Rough figures, taken from calculations and perturbed at random

Task: estimate the approximate HSE06 result for a single Ga atom replacing Al as a nearest neighbour of Li substituting for Al in wurtzite AlN.
Answer: energy gain upon Ga_Al(0) + Li_Al(-2) → Ga_Al–Li_Al(-2) -0.1 eV

Q: What does approximate HSE06 give for Mg at a site normally held by Hf next to a single F atom replacing O in HfZrO4 in Pc (an ordered alloy) (remark: the host may rearrange around F_O–Mg_Hf(+1); the host may rearrange around Mg_Hf(0))?
A: The reaction energy gain for F_O(+1) + Mg_Hf(0) → F_O–Mg_Hf(+1) is 1.13 eV.